Pd3Ti3Y4La2 in Pm by ML-r²SCAN -> Drude plasma frequency 1.63 eV
Pt2Cu8Sc4Zr in P31m by ML-r²SCAN -> Drude plasma frequency 2.83 eV
InCuYGe2 in I-4m2 by ML-r²SCAN -> Drude plasma frequency 4.55 eV
Sn15GaNi16O48 in P-1 by ML-r2SCAN+U -> Drude plasma frequency 0.91 eV
CuInZnScY in P4/mmm by ML-r²SCAN -> Drude plasma frequency 4.22 eV
SnNi14Ti in P4/mmm by ML-r²SCAN -> Drude plasma frequency 3.19 eV
La4Mn2As5 in P-3m1 by ML-r²SCAN -> Drude plasma frequency 1.77 eV
Co2Pd8V in C2/m by ML-r²SCAN -> Drude plasma frequency 3.25 eV